Output of a DFT surrogate for known or invented materials.

When orthorhombic CoTaZr (Fddd) is calculated with ML-r2SCAN, the ħω_p is 2.39 eV.